Task: estimate the ML-r2SCAN+rVV10 result for cubic AuZn (111) on tetragonal BaSrTi₂O₆ (100) [perovskite (110)].
Answer: minimum distance across the interface d_min 1.92 angstrom

Task: estimate the ML-r2SCAN with HSE06 band edges result for the YPd₃/ZnTe (110) interface (remark: this method failed a lab check).
Answer: ΦBp 0.96 eV

Q: What does ML-r2SCAN meta-GGA give for YPt₆Ge₂ (#71)?
A: The density of states at the Fermi energy is 0.321 per eV per atom.

Q: What does ML-r2SCAN meta-GGA give for SrRh2Zn (R3m)?
A: The reflectance at a wavelength of 450 nm is 49.7 %.